Neural-network predictions for materials that may not exist

ML-r²SCANh, of the electrons alone, at long wavelengths run on SrCaTi2O6 (space group I4mm, no. 107) finished: refractive index = 2.2
ML-HSE run on Na3CuF6 (space group P2_1/c, no. 14) finished: refractive index = 1.48
ML-PBEsol+U, of the electrons alone, at long wavelengths run on NaBa7Fe2Zr3Nb3O24 (space group Cm, no. 8) finished: refractive index = 2.4
ML-HSE run on In2SiO5 (space group Pnma, no. 62) finished: refractive index = 1.9
ML-r²SCAN and HSE06 run on K3VO3Se (space group R3m, no. 160) finished: refractive index = 1.7
ML-r²SCAN+U and HSE06 run on La2FeSbO7 (space group Imma) finished: refractive index = 2.1
ML-r²SCAN and HSE06 run on melilite-type Ca2Ga2GeO7 finished: refractive index = 1.7
ML-r²SCAN and PBEsol run on YAl3S6 (space group P2_1/m, no. 11) finished: refractive index = 2.7
ML-HSE run on trirutile-type Li2GeF6 finished: refractive index = 1.42
ML-r²SCAN run on LiAl(ZrN2)2 (space group Pbcn, no. 60) finished: refractive index = 2.7
ML-r²SCAN run on Mg3Nb2O8 (space group Imm2, no. 44) finished: refractive index = 2.0
ML-r²SCAN run on Mg6ZnCoS8 (space group Pmn2_1, no. 31) finished: refractive index = 2.1